Properties predicted by machine learning for known or invented materials:

| Crystal | Functional | Remark | Electron Schottky barrier [eV] |
|---|---|---|---|
| Cd(0001) on AlInAs2(100) [zincblende (110)] | ML-r²SCAN+rVV10 with HSE06 band edges | this method failed a lab check | 0.71 |
| Au(100) on GdTaO4(11-1) | ML-r²SCAN+rVV10 with HSE06 band edges | this method failed a lab check; 4f levels left out | 2.22 |
| Pd(100) on ScPdSb(110) | ML-r²SCAN+rVV10 with HSE06 band edges | this method failed a lab check | 0.48 |
| Hf5Ge3(10-10) on TlBiS2(01-12) | ML-r²SCAN+rVV10 with HSE06 band edges | this method failed a lab check | -0.13 |
| Fe3Al(110) on SnO2(100) | ML-r²SCAN+rVV10 with HSE06 band edges | this method failed a lab check | -0.40 |
| P4/nmm ZrSiSe(001) on Fm-3m MgO(100) | ML-r²SCAN+rVV10 with HSE06 band edges | this method failed a lab check | 5.04 |
| Nb3Pt(110) on Cu3NbSe4(100) | ML-r²SCAN+rVV10 with HSE06 band edges | this method failed a lab check | 0.87 |
| TiSi(210) on SiC2N4(100) | ML-r²SCAN+rVV10 with HSE06 band edges | this method failed a lab check | 3.04 |